These calculated values have been blurred a little, so none is exact.

Approximate DFT-r2SCAN puts the grain boundary segregation energy per defect for the copper Σ = 3 (111) boundary with one compressed-site vacancy per 3-fold supercell at about -0.3 eV.
The approximate DFT-r2SCAN result for the grain boundary segregation energy per defect of the Rh Σ9(221) grain boundary with B, O and S at interstitial sites 1, 2 and 3 respectively is about -0.73 eV.
We report the approximate DFT-r2SCAN grain boundary segregation energy per defect for a Σ11(113) grain boundary in Cu with C in hole 1 and C for its roomy atom and P for its tight atom, in a 3-fold cell as -1.1 eV.
With the approximate r²SCAN (VASP, on a learned potential's structure, cutoff ev: 450, mesh ang: 32, semicore: True) functional, the grain boundary segregation energy per defect for a (10-12) grain boundary in Ru with S in hole 2 works out to about -1.7 eV.
The table lists the approximate LDA (VASP, on a learned potential's structure, mesh ang: 32) grain boundary segregation energy per defect for a (10-11) grain boundary in Ru with C in hole 1 and C in hole 2 as -0.73 eV.
Using approximate r²SCAN (Ansatz, on a learned potential's structure, mesh ang: 24), we find that the grain boundary segregation energy per defect for a Σ3(112) W grain boundary co-doped with H at interstitial position 3 and Si on the small-volume W site is 0.27 eV.
Note that the approximate r²SCAN (VASP, on a learned potential's structure, mesh ang: 32) grain boundary segregation energy per defect for the Mo Σ5(310) grain boundary with C at interstitial site 1 is about -2.37 eV.
Note that the approximate DFT-r2SCAN grain boundary segregation energy per defect for a (11-22) grain boundary in Ru with S in hole 1 is about -0.85 eV.
System: a Σ9(114) boundary in molybdenum with sulfur occupying interstice 1 in a simulation cell 2 times the base size; functional: approximate DFT-r2SCAN; grain boundary segregation energy per defect: about -2.89 eV.
In the case of a Σ5(310) molybdenum grain boundary with co-segregated interstitial sulfur (site 1) and interstitial oxygen (site 2), the grain boundary segregation energy per defect from approximate LDA (VASP, on a learned potential's structure) is -1.9 eV.
If approximate r²SCAN (Ansatz, on a learned potential's structure, mesh ang: 48) is used for a Σ11(113) grain boundary in Rh with N in hole 1, in a 2-fold cell, the resulting grain boundary segregation energy per defect is -0.4 eV.
Next is W Σ3(112) with substitutional P at the compressed GB site, where approximate r²SCAN (VASP, on a learned potential's structure, cutoff ev: 450, mesh ang: 32, semicore: True) puts the grain boundary segregation energy per defect at about -1.32 eV.
In the approximate HSE06 (Ansatz, on a learned potential's structure, mesh ang: 24) description of a Σ3(112) grain boundary in W with Si for its tight atom, the grain boundary segregation energy per defect is -0.6 eV.
Estimated grain boundary segregation energy per defect for a Σ5 twist (100) grain boundary in Cu with O in hole 2 and S for its tight atom (approximate DFT-r2SCAN): about -0.61 eV.
The approximate DFT-r2SCAN result for the grain boundary segregation energy per defect of the Cu Σ11(113) grain boundary with C at interstitial site 2 and S substituted at the loose site (4-fold supercell) is about -0.4 eV.
Approximate r²SCAN (VASP, on a learned potential's structure, cutoff ev: 450, mesh ang: 32) puts the grain boundary segregation energy per defect for a 2-fold supercell of the Σ5(210) grain boundary in copper with phosphorus replacing the host atom at the small-volume site at about -1.04 eV.
At the approximate DFT-r2SCAN level, the grain boundary segregation energy per defect for a Σ5(210) grain boundary in Rh with B in hole 1 and Si for its roomy atom is about -1.10 eV.
